Compound  Space group  Method  Result
FeAg4 intermetallic  I4/m  ML-r²SCAN  13 component of the elastic stiffness tensor in Voigt notation 98 GPa
ScPd2Si3 (scandium palladium silicide)  C2/c  ML-r²SCAN  avg. Im ε_inter for λ from 800 to 2500 nm 32.3